Machine-learning estimates, not calculations

| compound | case | theory | energy released by the reaction Se_O(+2) + v_O(+2) → Se_O–v_O(+4) [eV] |
|---|---|---|---|
| monoclinic HfO2 | 1NN complex of an empty O lattice site with Se occupying one O site | ML-HSE06 | 0.47 |